Surrogate-model predictions

Calculations on ZrSi2-type HfGe2(010)/cubic NbO(100) with ML-estimated r2SCAN+rVV10 yield a separation work of 3.49 J m⁻².
Calculations on β-W(100)/β-Ta2N(10-10) with ML-estimated r2SCAN+rVV10 yield a separation work of 5.81 J m⁻².
With ML-estimated r2SCAN+rVV10, we obtain for monoclinic Ni3Sn4(100)/cubic NdB6(111) a separation work of 2.06 J m⁻².
With ML-estimated r2SCAN+rVV10, we obtain for C2/m Ni3Sn4(001) on Im-3m Ta(100) a separation work of 3.48 J m⁻².